Machine-learning estimates, not calculations

Formula & Method & Remark & Work of separation per unit area [J/m²] \\
\hline
YMg(110) [Pm3̄m]/MgB₉N(0001) [R3̄m] & ML-estimated r2SCAN+rVV10 & this method failed a lab check: work of separation & 2 \\
BaNbO₃(100) [Pm3̄m]/AlInAs₂(001) [P4̄m2] [zincblende (100)] & ML-estimated r2SCAN+rVV10 & this method failed a lab check: work of separation & 1.4 \\
P-3m1 SrZn2P2(0001) on P41212 SiO2(001) & ML-estimated r2SCAN+rVV10 & - & 1.3 \\
LaPt₂(110) [Fd3̄m]/ZnSnF₆(011̄2) [R3̄] & ML-estimated r2SCAN+rVV10 & this method failed a lab check: work of separation & 2.8 \\